Estimated by a model fitted to DFT

## Ta-terminated tungsten carbide-type TaN(10−12)/Al<sub>3</sub>Sc(111) interface
ML-predicted r2SCAN+rVV10 results
remark: this method has passed no lab check, and failed one on pairs that react
separation work: 3.1 J m-2

## ZrC(100) deposited on ScTaO<sub>4</sub>(11-1)
ML-predicted r2SCAN+rVV10 results
remark: this method failed a lab check: work of separation
ideal work of separation (W<sub>sep</sub>): 1.45 J m-2

## ZrCoBi(110) deposited on RbSmS<sub>2</sub>(10-14)
ML-predicted r2SCAN+rVV10 results
ideal work of separation (W<sub>sep</sub>): 1.09 J m-2

## Pd(111) deposited on TaNi<sub>2</sub>(001)
ML-predicted r2SCAN+rVV10 results
ideal work of separation (W<sub>sep</sub>): 4.42 J m-2

## Pm-3m Ti3AlN(111) on P41212 SiO2(101)
ML-predicted r2SCAN+rVV10 results
remark: this method failed a lab check: work of separation
ideal work of separation (W<sub>sep</sub>): 2.94 J m-2

## P4132 Mo3Al2C(100) on Fm-3m YSb(100)
ML-predicted r2SCAN+rVV10 results
ideal work of separation (W<sub>sep</sub>): 2.12 J m-2

## Fm-3m NbN(100) on P63/mcm Hf5Si3(10-10)
ML-predicted r2SCAN+rVV10 results
ideal work of separation (W<sub>sep</sub>): 3.39 J m-2

## CrO<sub>2</sub>(101) deposited on LaVO<sub>4</sub>(011)
ML-predicted r2SCAN+rVV10 results
remark: this method failed a lab check: work of separation
ideal work of separation (W<sub>sep</sub>): 1.03 J m-2

## NbB<sub>2</sub>(0001) deposited on rhombohedral Al<sub>2</sub>O<sub>3</sub>(0001)
ML-predicted r2SCAN+rVV10 results
remark: this method failed a lab check: work of separation
ideal work of separation (W<sub>sep</sub>): 1.71 J m-2

## NdCd(100) deposited on ThCu<sub>2</sub>P<sub>2</sub>(10-11)
ML-predicted r2SCAN+rVV10 results
remark: this method failed a lab check: work of separation
ideal work of separation (W<sub>sep</sub>): 2.11 J m-2

## PtTe<sub>2</sub>(0001) deposited on Cr(111)
ML-predicted r2SCAN+rVV10 results
ideal work of separation (W<sub>sep</sub>): 2.63 J m-2

## K<sub>2</sub>Se(111) deposited on Si(100)
ML-predicted r2SCAN+rVV10 results
ideal work of separation (W<sub>sep</sub>): 0.63 J m-2

## TaN(10-10) [P-62m] deposited on SnSe(100) [Pnma]
ML-predicted r2SCAN+rVV10 results
remark: this method failed a lab check: work of separation
ideal work of separation (W<sub>sep</sub>): 1.82 J m-2

## N-terminated tungsten carbide-type TaN(10−12)/Ni(111) interface
ML-predicted r2SCAN+rVV10 results
remark: this method has passed no lab check, and failed one on pairs that react
separation work: 2.88 J m-2

## Ni<sub>3</sub>B(001) deposited on TbVO<sub>4</sub>(110)
ML-predicted r2SCAN+rVV10 results
remark: this method failed a lab check: work of separation
ideal work of separation (W<sub>sep</sub>): 1.6 J m-2

## Cu(110) deposited on Rh<sub>2</sub>S<sub>3</sub>(010)
ML-predicted r2SCAN+rVV10 results
remark: this method failed a lab check: work of separation
ideal work of separation (W<sub>sep</sub>): 2.43 J m-2

## P4/mmm FePt(101) on Pm-3m RuAl(100)
ML-predicted r2SCAN+rVV10 results
ideal work of separation (W<sub>sep</sub>): 4.13 J m-2

## CaF<sub>2</sub>(110) deposited on Ba<sub>2</sub>TiSi<sub>2</sub>O<sub>8</sub>(110)
ML-predicted r2SCAN+rVV10 results
ideal work of separation (W<sub>sep</sub>): 1.31 J m-2

## YF<sub>3</sub>(111)/Sr(001) interface
ML-predicted r2SCAN+rVV10 results
remark: this method failed a lab check: a work of adhesion's change between two substrates
separation work: 0.76 J m-2

## I41/amd MoB(001) on Fd-3m C(111)
ML-predicted r2SCAN+rVV10 results
remark: this method failed a lab check: work of separation
ideal work of separation (W<sub>sep</sub>): 5.29 J m-2

## Cu<sub>6</sub>Sn<sub>5</sub>(100) deposited on Ba<sub>3</sub>MgNb<sub>2</sub>O<sub>9</sub>(11-20)
ML-predicted r2SCAN+rVV10 results
remark: this method failed a lab check: work of separation
ideal work of separation (W<sub>sep</sub>): 0.85 J m-2

## TiB<sub>2</sub>(10-12) deposited on TaMoN(001)
ML-predicted r2SCAN+rVV10 results
ideal work of separation (W<sub>sep</sub>): 3.11 J m-2

## Bi<sub>2</sub>GeTe<sub>4</sub>(0001) deposited on PrAlO<sub>3</sub>(01-12)
ML-predicted r2SCAN+rVV10 results
ideal work of separation (W<sub>sep</sub>): 0.58 J m-2

## Ni<sub>2</sub>Si(101) deposited on YbHg(100)
ML-predicted r2SCAN+rVV10 results
ideal work of separation (W<sub>sep</sub>): 2.97 J m-2